These calculated values have been blurred a little, so none is exact

[approximate HSE06] cubic Y₂O₃ in Ia3̄, Ca-for-Y substitution paired with a Ge-for-Y substitution (Ca_Y–Ge_Y) (remark: some electrons of Ca_Y–Ge_Y(-4) may be the host's own; some electrons of Ge_Y(-3) may be the host's own): binding energy of the complex for Fermi level at the conduction band minimum (> 0 is attractive) = -0.9 eV
[approximate HSE06] monoclinic HfO2 in P21/c, S on O's site next to Sn on Hf's site (remark: a level of S_O–Sn_Hf may be missing): binding energy of the complex for neutral defects (> 0 is attractive) = 0.96 eV